Machine-learning estimates, not calculations

Task: estimate the ML-estimated r2SCAN+rVV10 result for Pnnm Zr2Se(010) on P63/m Sr3GaN3(0001) (remark: this method failed a lab check: work of separation).
Answer: work of separation per unit area 2.1 J/m2

Q: What does ML-estimated r2SCAN+rVV10 give for the TaC(100)/Ni₃Sn₄(001) interface?
A: The work of separation per unit area is 1.8 J/m2.

Task: estimate the ML-estimated r2SCAN+rVV10 result for Ce(001) in contact with V-terminated VB₂(0001) (aluminium diboride type) (remark: this method has passed no lab check, and failed one on pairs that react).
Answer: interface separation energy 3.2 J/m2

Q: What does ML-estimated r2SCAN+rVV10 give for the Cu(110)/tetragonal YSi₂(001) interface?
A: The work of separation per unit area is 2.9 J/m2.